Learned estimates of DFT results for possibly hypothetical materials (not calculations):

Crystal & Space group & Case & Theory & Migration barrier [eV] \\
\hline
Ni$_{2}$FeTaO$_{6}$ & P2$_{1}$/c, #14 & Ni vacancy (Va$_\text{Ni}$) diffusion, ion charge: 2, path: the easiest & ML-r²SCAN+U on a learned potential's paths & 2.12 \\
YbVC$_{2}$ & Fm$\bar{3}$m, #225 & Yb vacancy (Va$_\text{Yb}$) diffusion, path: the easiest & ML-r²SCAN on a learned potential's paths & 1.76 \\
Ba$_{6}$Mg$_{9}$GeO$_{13}$ & Pm$\bar{3}$m, #221 & interstitial Ba (Ba$_\text{i}$) diffusion, ion charge: 2, path: the easiest & ML-r²SCAN on a learned potential's paths & 1.09 \\
NaCrCu$_{2}$As$_{2}$O$_{8}$ & C2, #5 & interstitial Na (Na$_\text{i}$) diffusion, ion charge: 1, path: the easiest & ML-HSE06 on a learned potential's paths & 0.18 \\